Throughout this document, values are a machine-learned model's estimates of what the named functional would produce, not calculations or measurements. Some random noise has been added.

For a vacant O site directly beside an extra C atom between lattice sites in bixbyite Y2O3, the pair binding strength (energy by which the neutral pair lies below its separate neutral constituents) at the ML-estimated HSE06 level of theory is about 5.2 eV.
The ML-estimated HSE06 number for the pair binding strength (energy by which the neutral pair lies below its separate neutral constituents) of Br occupying one S site immediately neighbouring a single P atom replacing W in bulk 2H-WS2 is 2.1 eV.
What does ML-estimated HSE06 give for the binding energy (drop in energy from two distant neutral defects to one neutral pair) of the centre in La2O3 resulting from the capture of the Hf_i defect by the La vacancy? 9.0 eV.
The entry for the Ta_i defect paired with an empty N lattice site at nearest-neighbour distance in Si2N2O records the ML-estimated HSE06 defect binding energy (pair and separate parts all uncharged, positive means bound) as about 4.06 eV.
Note that the ML-estimated HSE06 pair binding strength (energy by which the neutral pair lies below its separate neutral constituents) for the nearest-neighbour pair of B at an interstitial site and interstitial Co in zinc-blende ZnSe is 3.1 eV.
The predicted neutral-state binding energy for Sc at an interstitial site taken up by a single O vacancy in ZrSiO4 (I41/amd), using ML-estimated HSE06, is about 1.80 eV.
The short answer is that the ML-estimated HSE06 binding energy for a defect pair in Ga2O3 with the Cu_i defect next to the S_O substitutional defect (remark: all defects neutral) is -0.87 eV.
The binding energy (drop in energy from two distant neutral defects to one neutral pair) obtained with ML-estimated HSE06 for one In atom in place of a host Sc atom and an extra Na atom between lattice sites side by side in bixbyite Sc2O3 is about 0.9 eV.
Note that the ML-estimated HSE06 association energy (energy released on pairing, with all species neutral) for orthorhombic Si2N2O with interstitial Ag sitting right next to B at a site normally held by Si is 5.01 eV.
Next is Ga substituting for Ce and Sb at a site normally held by O side by side in fluorite CeO2, where ML-estimated HSE06 puts the binding energy (drop in energy from two distant neutral defects to one neutral pair) at 3.8 eV.
ML-estimated HSE06 pair binding energy (neutral charge states, negative if unbound) for interstitial O and the S_O substitutional defect on neighbouring sites in rutile GeO2: about 1.10 eV.
For reference, the ML-estimated HSE06 binding energy (drop in energy from two distant neutral defects to one neutral pair) for the nearest-neighbour pair of a single Ni interstitial and substitutional F on the O site in wurtzite ZnO is -0.2 eV.
In the ML-estimated HSE06 description of ZnO (P63mc) with a single Re atom replacing Zn sitting right next to the O monovacancy, the pairing energy (isolated neutral defects minus neutral pair, positive if bound) is about 0.89 eV.
With ML-estimated HSE06, the neutral binding energy (referenced to the two isolated neutral defects, positive if pairing is favoured) for an extra F atom on the monolayer paired with an extra Pd atom on the monolayer at nearest-neighbour distance in monolayer MoSe2 is 2.6 eV.
The neutral complex binding energy for a complex of C on the P sublattice and the Y_Ga substitutional defect at nearest-neighbour separation in GaP, according to ML-estimated HSE06, is about 0.6 eV.
Note on one Ru atom in an interstitial position and a single Y atom replacing Ti in adjacent positions in the rutile TiO2 lattice (remark: all defects neutral): defect-defect binding energy with ML-estimated HSE06 is 3.3 eV.
[ML-estimated HSE06] The pair binding energy (neutral charge states, negative if unbound) for the Sb-on-Te substitution in the first coordination shell of As on the Cd sublattice in zinc-blende CdTe is 1.9 eV.
Result for the Cr_i defect and the vanadium-on-Ga substitution side by side in GaAs (F-43m), ML-estimated HSE06 level, binding energy (separated minus paired, all defects neutral): 2.02 eV.
